1. O31SSn16 [#63]: ML-HSE06 hybrid DFT estimated band gap 1.93 eV
2. amorphous Y64Te36 oxide: ML-r²SCAN+rVV10 (remark: a learned potential made the glass) E_form -2.83 eV/atom
3. Ag2ZrMgS4 [I-4], (100) surface: ML-r2SCAN meta-GGA valence band maximum below the vacuum level 6.25 eV
4. a-Si0.08As0.44Te0.4Se0.08: an ML model of a learned potential specific mass 4.85 g cm⁻³
5. WB2/GaAs(110) contact: ML-r²SCAN with HSE06 band edges (remark: this method failed a lab check) n-SBH 0.41 eV
6. C18H13N3 [#2]: ML-r2SCAN meta-GGA (remark: without LO-TO splitting) highest phonon wavenumber at q = 0 (without LO–TO splitting) 3217 1/cm
7. Ca3Mo4Na2Nb4O24Sr3 [#5]: ML-r2SCAN meta-GGA rigidity modulus 94 GPa
8. a-Sc0.57Si0.43O1.715: ML-r²SCAN+rVV10 (remark: a learned potential made the glass) E_form -3.41 eV/atom